Predictions of a model fitted to DFT (not calculations).

When Sc₈Ni₂Al (space group Cmcm) is calculated with ML-r2SCAN, quasi-harmonic to first order, the mean linear thermal expansion at 300 K by r2SCAN is 11.4 10⁻⁶/K.
When ScCu on ZnO(000-1) is calculated with ML-r2SCAN with HSE06 band edges (remark: this method failed a lab check), the electron barrier is -0.18 eV.
We ran ML-DFT (r2SCAN) on the (010) Zr₂NbRh₅ surface (space group Pbam) and found that its surface energy is 2.26 J/m2.
We ran ML-DFT (r2SCAN) on the dilute limit of Pd doping in bcc Cr and found that its heat of solution from its element is 0.51 eV.
When CuGaF₅ (space group C2/c) is calculated with ML-hybrid DFT (HSE06), the estimated band gap is 5.06 eV.
When amorphous Ta89Si7Co4 oxide is calculated with ML-DFT (r2SCAN) (remark: a learned potential made the glass), the static dielectric constant is 17.2.
We ran ML-r2SCAN+rVV10 with HSE06 band edges on the P4̄m2 CdZnTe₂(112) [zincblende (110)]/Pna2₁ BeSiN₂(010) interface, fit 2 and found that its valence offset (film less substrate) is 2.18 eV.
We ran ML-r2SCAN+rVV10 with HSE06 band edges on the P3₁21 BeF₂(101̄0)/Fm3̄m Rb₂S(111) interface and found that its valence offset (film less substrate) is -7.05 eV.
When Fm3̄m NaI(100)/Pmn2₁ Ag₃PSe₄(010) is calculated with ML-r2SCAN+rVV10 (remark: this method failed a lab check), the work of separation is 0.27 J/m².
When the (101) EuCu₂Ge₂ surface (space group I4/mmm) is calculated with ML-DFT (r2SCAN), the work function is 2.76 eV.
We ran ML-r2SCAN with HSE06's shift on a-ZrO₂-BaO-B₂O₃ (molar ratio 55.3:38.3:6.4) (remark: a learned potential made the glass; this method failed a lab check) and found that its estimated Tauc gap is 5.26 eV.
When LaMg2PN4 (space group Pmn21) is calculated with ML-DFT (r2SCAN) (remark: without LO-TO splitting), the top optical phonon is 921 cm-1.
When BaUP2S8 (space group P42/mbc) (temperature: 300) is calculated with ML-DFT (r2SCAN), the mean lattice thermal conductivity with one isotope of each element at 300 K by the Boltzmann equation in r2SCAN is 1.48 W/(m K).
We ran an ML model of the study of adsorption in HSE06 (starting from r2SCAN's structures) on the (20-1) surface of La5Ti2Mn3Si5 (space group C2/m) and found that its adsorption energy of CO by HSE06 is -1.94 eV.
We ran ML-r2SCAN with HSE06 band edges on As on Ba's site in BaZn2As2 (space group Pnma) (in the growth that favours it most) (remark: further charges may be stable) and found that its formation energy with Fermi level in mid gap is 1.38 eV.
We ran ML-hybrid DFT (HSE06) on RbNa₂Be₂Pb₃Br₁₃ (space group C2/m) and found that its estimated band gap is 4.20 eV.
When Cs₂BO₄ (space group Pnma) is calculated with ML-hybrid DFT (HSE06), the electronic permittivity is 2.53.
We ran ML-r2SCAN with HSE06 band edges on Au2Bi on 6H-SiC(0001) (remark: this method failed a lab check) and found that its electron barrier is 1.28 eV.
When monolayer phosphorene supported on Bi(011̄2) is calculated with ML-r2SCAN+rVV10, the unrelaxed work of separation is 0.40 J/m².
When Al(111) on LaScO3(001) (orthorhombic perovskite structure) is calculated with ML-r2SCAN+rVV10 (remark: this method failed a lab check), the work of separation is 1.31 J/m².
When an antimony vacancy in KAg₂SbS₃ (space group P1̄) is calculated with ML-hybrid DFT (HSE06) (remark: further charges may be stable), the transition level above valence band (0/-1) is 0.82 eV.
When a β-Al₀.₇₅In₀.₅Ga₀.₇₅O₃/β-Al₁.₂₅In₀.₇₅O₃ heterostructure, coherently strained to (001)-oriented β-Ga₂O₃ is calculated with an ML model of a dielectric-dependent hybrid + SOC (remark: this method failed a lab check), the hole barrier from the first layer into the second is 0.16 eV.
When the (101̄4) Ni₃CoTe₈ surface (space group R3̄m) is calculated with an ML model of the study of adsorption in HSE06 (starting from r2SCAN's structures), the adsorption energy of S by HSE06 is 0.26 eV.
We ran ML-r2SCAN+rVV10 on Fm3̄m MgO(100)/Im3̄m Mo(110), fit 2 (remark: this method failed a lab check) and found that its work of separation is 1.13 J/m².